1. Co3Sn4Te10Pt18Se6 (P-3m1): ML-DFT-r2SCAN elastic stiffness C33 114 GPa